Approximate values: calculated results with some random noise added.

For reference, the approximate r²SCAN+rVV10 with HSE06 band edges CBO (HfSe3 − Lu2O3) for the HfSe3(001) (P2_1/m)/Lu2O3(110) (Ia-3) heterojunction is about -3.94 eV.
The short answer is that the approximate r²SCAN+rVV10 with HSE06 band edges CBO (BaSe3 − AuBr) for P-421m BaSe3(100) on P42/ncm AuBr(001) is -0.43 eV.
We report the approximate r²SCAN+rVV10 with HSE06 band edges CBO (HfO2 − GeSb2Te4) for the HfO2(100) (Pca2_1)/GeSb2Te4(0001) (R-3m) heterojunction as about 2.71 eV.
Our approximate r²SCAN+rVV10 with HSE06 band edges estimate of the CBO (HfO2 − CaMg2N2) for the HfO2(101) (P4_2/nmc)/CaMg2N2(0001) (P-3m1) heterojunction is about 1.15 eV.
Next is the In2Ge2O7(010) (C2/m)/Mg4Ta2O9(0001) (P-3c1) heterojunction, where approximate r²SCAN+rVV10 with HSE06 band edges puts the CBO (In2Ge2O7 − Mg4Ta2O9) at -2.8 eV.
Turning to the BiSe2(10-1) (C2/m)/Ba2PbO4(001) (I4/mmm) heterojunction, the approximate r²SCAN+rVV10 with HSE06 band edges CBO (BiSe2 − Ba2PbO4) amounts to 0.18 eV.
The approximate r²SCAN+rVV10 with HSE06 band edges data give the CBO (InP − Ge) for the InP(110) (F-43m)/Ge(110) (Fd-3m) heterojunction as about -0.49 eV.
Result for the OsAl2(001) (I4/mmm)/MgRh2O4(100) (Fd-3m) heterojunction, approximate r²SCAN+rVV10 with HSE06 band edges level, CBO (OsAl2 − MgRh2O4): -1.06 eV.
Approximate r²SCAN+rVV10 with HSE06 band edges CBO (MoTe2 − AlN) for the MoTe2(0001) (P6_3/mmc)/AlN(0001)A (P6_3mc) heterojunction: about -3.37 eV.
